Machine-learning estimates, not calculations

Task: estimate the ML-predicted r2SCAN+rVV10 result for a film of hexagonal Co(0001) on Hf3AlN(001).
Answer: ideal work of separation (W_sep) 3.96 J m⁻²

Task: estimate the ML-predicted r2SCAN+rVV10 result for a film of BaHfN2(001) on cubic CdSe(110).
Answer: ideal work of separation (W_sep) 0.79 J m⁻²

Task: estimate the ML-predicted r2SCAN+rVV10 result for a film of TiH2(112) on K2O(110) (remark: this method failed a lab check: work of separation).
Answer: ideal work of separation (W_sep) 2.06 J m⁻²

Task: estimate the ML-predicted r2SCAN+rVV10 result for a film of KErS2(0001) on Bi2Te3(0001).
Answer: ideal work of separation (W_sep) 0.3 J m⁻²

Q: What does ML-predicted r2SCAN+rVV10 give for a film of HoNiSb(110) on PtGeSe(010)?
A: The ideal work of separation (W_sep) is 1.52 J m⁻².

Task: estimate the ML-predicted r2SCAN+rVV10 result for Pm-3m HoTl(110) on R-3c LaCuO3(10-14).
Answer: ideal work of separation (W_sep) 4.46 J m⁻²

Task: estimate the ML-predicted r2SCAN+rVV10 result for a film of LaCu2(10-11) on LiI(100) (remark: this method failed a lab check: work of separation).
Answer: ideal work of separation (W_sep) 0.56 J m⁻²

Q: What does ML-predicted r2SCAN+rVV10 give for C2/m Hf2Te(100) on Fm-3m YH2(110)?
A: The ideal work of separation (W_sep) is 1.48 J m⁻².